Values estimated by a neural network for possibly hypothetical materials (not simulated directly).

[ML-r2SCANh] triclinic MgZn15Nb8P24 (P1, #1): estimated band gap = 0.90 eV